Estimates for ideal, clean interfaces

compound; functional; remark; interfacial work of separation [J m-2]
P6/mmm YB₂(11-20)/C2/m As₂Te₃(001); ML-estimated r²SCAN+rVV10; this method failed a lab check: work of separation; 2.06